Rough figures, taken from calculations and perturbed at random.

Estimated work of separation for the Re (0001)–Ta2B (101) (CuAl2 structure) interface (approximate r2SCAN+rVV10): about 5.61 J/m².
Result for BeF2 (10-11) with a BaMoO3 (110) overlayer (remark: this method failed a lab check: work of separation), approximate r2SCAN+rVV10 level, work of separation: 0.58 J/m².
Note that the approximate r2SCAN+rVV10 work of separation for PrB6 (111) with a Ni3Sn4 (100) overlayer is about 1.5 J/m².
Applied to P213 PtAl(100) on P-4m2 Si3Ge(110) [diamond structure (100)] (remark: this method failed a lab check: work of separation), approximate r2SCAN+rVV10 gives the work of separation as 2.17 J/m².
Going by approximate r2SCAN+rVV10, the work of separation for WO3 (001) with a ZnGeP2 (100) overlayer should be 0.5 J/m².
For the work of separation for ScAlCO (01-12) with a Sn (110) overlayer (remark: this method failed a lab check: work of separation), the approximate r2SCAN+rVV10 value is 1.9 J/m².
If approximate r2SCAN+rVV10 is used for the Zn (0001)–C-terminated WC (0001) (tungsten carbide structure) interface, the resulting work of separation is 2.77 J/m².
In approximate r2SCAN+rVV10, the work of separation associated with InGaO3 (10-10) with a SrGa2Te4 (010) overlayer is about 0.24 J/m².
Within the approximate r2SCAN+rVV10 approximation, the work of separation for SrHfO3 (001) with an AlGaAs2 (100) [zincblende (110)] overlayer takes the value 2.1 J/m².
With approximate r2SCAN+rVV10, the work of separation for ferroelectric orthorhombic HfO2 (110) with a Sr2SnS4 (010) overlayer is about 1.0 J/m².
For a system consisting of NaMgAs (001) with a NbAs (001) overlayer (remark: this method failed a lab check: work of separation), the approximate r2SCAN+rVV10 work of separation is about 1.05 J/m².
In approximate r2SCAN+rVV10, the work of separation associated with the AgMg (110)–AlN (11−20) (wurtzite structure) interface (remark: this method failed its lab check) is about 1.6 J/m².
Result for SrMg2N2 (10-11) with a Si2N2O (110) overlayer, approximate r2SCAN+rVV10 level, work of separation: 1.72 J/m².
Note that the approximate r2SCAN+rVV10 work of separation for Pm-3m HoRh(110) on P-4m2 Si3Ge(112) [diamond structure (110)] (remark: this method failed a lab check: work of separation) is about 2.8 J/m².
